Estimated by a model fitted to DFT

Compound	Functional	Remark	Ideal work of separation [J/m²]
cubic Laves phase NdPt$_2$(110) on hexagonal NaO(10$\bar{1}$0)	ML-predicted r2SCAN+rVV10	this method failed a lab check: work of separation	2
cubic YB$_6$(110) on cubic TmMg(100)	ML-predicted r2SCAN+rVV10	-	3.52
P63/mmc Dy(10-11) on P-62m TaN(11-20)	ML-predicted r2SCAN+rVV10	-	3.65
tetragonal Co$_2$B(101) on hexagonal WSe$_2$(0001)	ML-predicted r2SCAN+rVV10	this method failed a lab check: work of separation	0.83
tetragonal TiAl(110) on tetragonal CaO$_2$(001)	ML-predicted r2SCAN+rVV10	this method failed a lab check: work of separation	8.03
body-centered tetragonal In(101) on orthorhombic Sr$_3$As$_4$(010)	ML-predicted r2SCAN+rVV10	this method failed a lab check: work of separation	0.75
hexagonal AuSn(10$\bar{1}$0) on cubic ZrRh$_3$(100)	ML-predicted r2SCAN+rVV10	-	2.86
CrB-type TaB(111) on tetragonal Mo$_2$B(001)	ML-predicted r2SCAN+rVV10	-	5.68